interface between NiAl and BP (110) / ML-r2SCAN / interfacial energy: 2.0 J m-2
barium trifluoromethanesulfonate (#15) / ML-HSE06 / predicted VBM–CBM gap: 8.5 eV
Y<sub>7</sub>IrN<sub>7</sub> (#123) / ML-PBEsol / predicted VBM–CBM gap: 0.0 eV
Rb<sub>2</sub>Ni<sub>2</sub>HfTe<sub>4</sub> (#14) / ML-r2SCAN / formation energy from the elements: -0.8 eV per atom